Output of a DFT surrogate for known or invented materials:

MgMo2S5 (space group Pbcn, #60), T = 300 K by ML-r2SCAN → κ_lat 9.8 W/(m K)
K2MgSiSe4 (space group I-42m), at 300 K by ML-r²SCAN+rVV10 → κ_lat 1.77 W/(m K)
Sr3Fe2O5Te (space group P4/mmm, #123), T = 300 K by ML-r2SCAN → κ_lat 3.31 W/(m K)
YO(VO3) (space group Pcca, #54), T = 300 K by ML-r²SCAN+rVV10 → κ_lat 5.6 W/(m K)
MgCaO2 (space group Cm, #8), T = 300 K by ML-r2SCAN → κ_lat 9.8 W/(m K)
Y2Te2S (space group Cmcm), at 300 K by ML-r2SCAN → κ_lat 1.83 W/(m K)
RbHf2Br9 (space group P2/c, #13), T = 300 K by ML-r²SCAN+rVV10 → κ_lat 0.37 W/(m K)
Ba2Hf2MgAg4S9 (space group Cmm2, #35), T = 300 K by ML-r²SCAN+rVV10 → κ_lat 0.56 W/(m K)
BaSe2O5 (barium pyroselenite) (space group Pbcn, #60), T = 300 K by ML-r2SCAN → κ_lat 1.01 W/(m K)
Cu2MgSiSe4 (space group I-42m, #121), T = 300 K by ML-r²SCAN+rVV10 → κ_lat 4.6 W/(m K)
ordered AgCd0.5Zn1.5GaS4 (space group P1, #1), T = 300 K by ML-r2SCAN → κ_lat 2.95 W/(m K)
SmAsO4 (samarium(III) arsenate) (space group P2_1/m, #11), T = 300 K by ML-r2SCAN → κ_lat 6.1 W/(m K)